Estimates, from a fitted model

For each compound: ML-estimated formation enthalpy [eV/atom]; ML-estimated volume per atom V₀ [Å³]; ML-estimated Young's modulus [GPa]; ML-estimated room-temperature thermal conductivity [W/(m K)]; ML-estimated characteristic Debye temperature [K]
AuRh2 = 0.12 14.9 204 58 307
Tl3CuBr5 = -0.76 31 17.0 0.472 107
S3Sc = -1.51 19.6 69 4.51 337
Pd3Sc5 = -0.77 19.8 83 13.8 267
Ta0.25Nb0.878Se2 = -0.98 21 81 2.42 228
Ni2.12W0.88 = -0.07 12.1 291 30.4 401
S2Ca = -1.64 22 81 3.46 377
CeSCl = -2.59 24 78 1.44 281
La2.7Ca0.3Te4 = -1.81 32 64 0.79 198
La2FCN3 = -1.85 15.9 84 3.22 306
Mn2.92Zn0.08N1.95 = -0.41 10.6 221 14.6 515
In0.015Si0.4Ni0.55Pb0.035 = -0.45 12.4 193 17.4 421
Hg3Ce = -0.44 24 52 15.0 136
SrNa = -0.02 48 9.5 36.7 146
LaTeBr = -2.01 32 57 0.99 201
V13N2 = -0.35 12.6 194 18.2 450
ZrGd = -0.10 28 73 12.1 217
Ag3YCl6 = -1.44 25 19.0 0.381 150
Nb2Te5 = -0.45 27 64 4.28 189
MgAs = -0.59 22 76 2.34 323
PrTbO3 = -3.80 14.9 173 2.02 397
AuSi = -0.05 17.6 106 34.0 233
PdY = -0.86 22 85 47.6 244
SrH2O2 = -2.01 12.0 48.4 8.1 337